ML-r2SCAN+rVV10 with HSE06 band edges gives monolayer MoTe2 on 1T-TaS2 (remark: this method failed a lab check) an electron barrier of 1.2 eV.
ML-r²SCAN gives orthorhombic Mg2UNpO8 (No. 65) a hole mass of 9 m_e.
ML-r2SCAN+rVV10 predicts that monoclinic Ca3SbAs2P5 (No. 15) (temperature: 300) has a mean lattice thermal conductivity with one isotope of each element at 300 K by the Boltzmann equation in r2SCAN of 2.2 W/(m K).
ML-HSE06 gives rhombohedral Cs6GdLu2Al5Br4O13 (No. 167) an electronic permittivity of 2.9.
ML-r²SCAN gives orthorhombic MnFeCo2 (No. 25) a plasma frequency of 4.6 eV.
ML-DD-RSH-CAM gives V_O in trigonal Fr3La(AsO4)2 (No. 164) (remark: further charges may be stable) a transition level above valence band (+1/0) of 3.6 eV.
ML-HSE06 gives N_O in monoclinic lanthanum zirconium oxide (No. 12) (remark: further charges may be stable) a transition level above valence band (0/-1) of 2.1 eV.
ML-HSE06 predicts that the (10-1) facet of monoclinic BaSr3Cu20O24 (No. 12) (from the bulk band edges) has an ionization potential of 5.5 eV.
ML-r²SCAN predicts that hexagonal La6InGa11Pt6 (No. 194) has a shear modulus of 45 GPa.
ML-r2SCAN with HSE06 band edges predicts that S_i in rhombohedral Y2Si6Te11S (No. 166) (remark: further charges may be stable) has a transition level above valence band (+1/0) of 0.3 eV.
ML-r2SCAN+U gives monoclinic MgNi2(PaO4)2 (No. 15) a predicted band gap of 3.0 eV.
ML-r2SCAN+rVV10 with HSE06 band edges gives Cu2ZnSiS4(010) [Pmn21] grown on Sb2Se3(101) [Pnma] a valence offset (film less substrate) of 0.3 eV.